Calculated results with some random noise added

{"formula": "tantalum nitride", "sg": "No. 187", "case": "carbon–vacancy pair moving on the nitrogen sublattice, WC-type", "xc": "approximate r2SCAN", "migration barrier (within the (0 0 1) plane) [eV]": 5.48}
{"formula": "germania", "sg": "No. 152", "case": "chromium hopping between interstitial positions, α-quartz, q = +2, unpaired electrons: 4", "xc": "approximate r2SCAN", "migration barrier (along [0 0 1]) [eV]": 0.52}
{"formula": "silica", "sg": "No. 154", "case": "palladium hopping between interstitial positions, α-quartz, q = 0", "xc": "approximate r2SCAN", "migration barrier (along [0 0 1]) [eV]": 0.38}
{"formula": "boron nitride", "sg": "No. 216", "case": "aluminum hopping between interstitial positions, zinc-blende, q = +1", "xc": "approximate r2SCAN", "remark": "At the highest saddle the closed shell isn't the lowest electronic state", "migration barrier (in all three dimensions) [eV]": 3.82}
{"formula": "aluminum nitride", "sg": "No. 186", "case": "iron–vacancy pair moving on the aluminum sublattice, wurtzite, q = -3, unpaired electrons: 5", "xc": "approximate HSE06", "migration barrier (within the (0 0 1) plane) [eV]": 2.38}
{"formula": "tungsten disulfide", "sg": "No. 194", "case": "arsenic hopping between interstitial positions, bulk 2H, q = -1", "xc": "approximate HSE06", "remark": "In r2SCAN a form with the displaced host atom further from the guest, or the host further rearranged, lies up to 0.3 eV below the lowest compact form", "migration barrier (within the (0 0 1) plane) [eV]": 0.85}
{"formula": "MoS2", "sg": "P63/mmc", "case": "Mg migration by the interstitial mechanism, bulk 2H, charge +2", "xc": "approximate r2SCAN", "migration barrier (within the (0 0 1) plane) [eV]": 0.99}
{"formula": "calcium fluoride", "sg": "No. 225", "case": "germanium hopping between interstitial positions, fluorite-type, q = 0", "xc": "approximate r2SCAN", "migration barrier (in all three dimensions) [eV]": 1.3}